Estimates, from a fitted model

# ML-estimated Debye temperature [kelvin]; ML-estimated room-temperature thermal conductivity [W/(m K)]; ML-estimated melting temperature T_m [K]; ML-estimated coefficient of linear thermal expansion [10⁻⁶/K]; ML-estimated bulk modulus [GPa]
PdTi5 = 380 15.5 1600 10.5 120
MgSb2Sr2 = 230 1.15 1400 15.1 35
CdSi2Tb2 = 340 15.7 1800 11.6 90
Ta1.03O0.06Se1.94 = 200 4.60 1600 11.4 48
In0.7Pb0.3 = 110 17.2 400 24.1 38
BiCuSb = 190 21.6 720 14.9 66
Ge3Y = 330 19.8 1200 15.2 78
TaZn2 = 360 20.7 1600 10.9 170